Task: estimate the ML-r²SCAN with HSE06 band edges result for magnesium-site scandium (ScMg) in Mg$_{2}$TiO$_{4}$ in Pnma, No. 62 (under the most favorable growth conditions for the defect) (remark: further charges may be stable).
Answer: defect formation energy with E$_{F}$ halfway between the VBM and CBM -0.83 eV

Q: What does ML-r²SCAN with HSE06 band edges give for a titanium-on-magnesium antisite (TiMg) in Mg$_{3}$Ti$_{2}$O$_{7}$ in Cmc2$_{1}$, No. 36 (under the most favorable growth conditions for the defect) (remark: further charges may be stable)?
A: The defect formation energy with E$_{F}$ halfway between the VBM and CBM is -2.72 eV.

Task: estimate the ML-r²SCAN+rVV10 with HSE06 band edges result for C on Sb's site in ZnGaSbTe in R3m (in the growth that favours it most) (remark: further charges may be stable).
Answer: defect formation energy with E$_{F}$ halfway between the VBM and CBM 1.84 eV

Task: estimate the ML model of the study of a defect (r²SCAN+rVV10, against HSE06's band edges) result for Ge on As's site in As4S4 in P21/c (remark: further charges may be stable).
Answer: formation energy of the defect with the Fermi level at mid-gap, under growth conditions that favour it 0.90 eV

Q: What does an ML model of the study of a defect (r²SCAN+rVV10, against HSE06's band edges) give for Zn on Al's site in CuAlP2S6 in P21/c (remark: further charges may be stable)?
A: The formation energy of the defect with the Fermi level at mid-gap, under growth conditions that favour it is 0.16 eV.

Q: What does an ML model of the study of a defect (r²SCAN, against HSE06's band edges, with one trapped carrier's self-interaction removed) give for hydrogen at an interstitial site ($\mathrm{H_{i}}$) in ZrF$_{4}$ in P2$_{1}$/c, No. 14 (remark: further charges may be stable)?
A: The formation energy of the defect with the Fermi level at mid-gap, under growth conditions that favour it is -0.06 eV.

Q: What does an ML model of the study of a defect (r²SCAN, against HSE06's band edges) give for tantalum-site zirconium (ZrTa) in Li$_{4}$Ta$_{3}$NbO$_{12}$ in R3, No. 146 (remark: further charges may be stable)?
A: The formation energy of the defect with the Fermi level at mid-gap, under growth conditions that favour it is 0.48 eV.

Task: estimate the ML-r²SCAN with HSE06 band edges result for a selenium-on-manganese antisite (SeMn) in MgMn$_{5}$Se$_{6}$ in C2/m, No. 12 (under the most favorable growth conditions for the defect) (remark: further charges may be stable).
Answer: defect formation energy with E$_{F}$ halfway between the VBM and CBM 1.66 eV

Q: What does ML-r²SCAN with HSE06 band edges give for aluminum-site silicon (SiAl) in Cu$_{3}$GaAl$_{2}$Se$_{6}$ in C2, No. 5 (under the most favorable growth conditions for the defect) (remark: further charges may be stable)?
A: The defect formation energy with E$_{F}$ halfway between the VBM and CBM is 0.75 eV.

Q: What does ML-r²SCAN with HSE06 band edges give for zinc-site aluminum (AlZn) in Zn$_{8}$TeSe$_{7}$ in F$\bar{4}$3m, No. 216 (under the most favorable growth conditions for the defect) (remark: further charges may be stable)?
A: The defect formation energy with E$_{F}$ halfway between the VBM and CBM is -0.21 eV.

Task: estimate the ML model of the study of a defect (r²SCAN+rVV10, against HSE06's band edges) result for Au on the Te site in Al2TeSe4 in #87 (remark: further charges may be stable).
Answer: formation energy of the defect with the Fermi level at mid-gap, under growth conditions that favour it 0.80 eV